Properties predicted by machine learning for real and hypothetical materials

compound & symmetry & case & method & remark & result \\
\hline
In$_{0.0625}$Al$_{0.9375}$P/Al$_{0.5625}$Ga$_{0.4375}$As heterojunction, pseudomorphic on Si$_{0.25}$Ge$_{0.75}$(001) & - & - & ML-HSE06 with spin–orbit coupling & this method failed a lab check & valence band step from Al$_{0.5625}$Ga$_{0.4375}$As to In$_{0.0625}$Al$_{0.9375}$P -0.61 eV \\
Ag$_7$Ga$_2$I$_8$Cl & P2$_1$/m & (101) surface, from the bulk band edges & ML-r²SCAN+rVV10 & - & ionization energy 5.85 eV \\
Ta$_3$CrO$_9$ & P4$_2$/n & - & ML-r²SCAN+U & without LO-TO splitting & highest phonon wavenumber at q = 0 (without LO–TO splitting) 968 cm⁻¹ \\
SrSiO$_3$ (strontium metasilicate) & C2/c & (001) surface, from the bulk band edges & ML-hybrid DFT (HSE06) & - & ionization energy 7.26 eV \\
CaCe3Ta3N6 & P2/m & - & ML-hybrid DFT (HSE06) & - & formation energy from the elements -1.39 eV atom⁻¹ \\
amorphous Si37Ca30Li17Mg16 oxide & - & - & ML-DFT (r2SCAN) & a learned potential made the glass & static dielectric constant 8.7 \\
Al$_3$PdRu$_2$ & Cmmm & - & ML-DFT (r2SCAN) & - & unscreened plasma frequency 4.94 eV \\
β-Al0.75In0.5Ga0.75O3/β-AlGaO3 on β-Al0.5Ga1.5O3(010) & - & - & an ML model of a dielectric-dependent hybrid with spin–orbit coupling & this method failed a lab check & valence band step from β-AlGaO$_3$ to β-Al$_{0.75}$In$_{0.5}$Ga$_{0.75}$O$_3$ 0.10 eV \\
orthorhombic Si$_2$N$_2$O(100) grown on rhombohedral Cs$_2$O(0001) & - & - & ML-r²SCAN+rVV10 with HSE06 band edges & - & valence band step from Cs$_2$O to Si$_2$N$_2$O -3.75 eV \\
NiAl(110) on BeAl2O4(100) (olivine structure) & - & - & ML-r²SCAN+rVV10 with HSE06 band edges & - & Schottky barrier to the conduction band 4.79 eV \\
Ba6SnTa4O18 & R-3m & Sn on Ta's site & ML-hybrid DFT (HSE06) & further charges may be stable & transition level ε(0/−) measured from the VBM 0.53 eV \\
Y4N2O2S & C2/m & - & ML-DFT (r2SCAN) & - & static dielectric constant ε$_0$ 15.4 \\
Gd$_2$CaO$_4$ & Cmcm & - & ML-PBE0 & without LO-TO splitting & highest phonon wavenumber at q = 0 (without LO–TO splitting) 589 cm⁻¹ \\
TaSr$_6$O$_8$ & Fm$\bar{3}$m & - & ML-DFT (r2SCAN) & - & estimated energy band gap 0.00 eV \\
a-(Ta$_2$O$_5$)$_{0.721}$(La$_2$O$_3$)$_{0.202}$(TeO$_2$)$_{0.077}$ & - & - & ML-r²SCAN with HSE06's shift & a learned potential made the glass; this method failed a lab check & estimated Tauc band gap 4.69 eV \\
CaBi$_2$Ta$_2$O$_9$ (calcium bismuth tantalate) & I4/mmm & interchange of one Bi atom and one Ca atom, charge: 0 & ML-DFT (r2SCAN) & - & antisite pair formation energy (nearby sites) 0.31 eV \\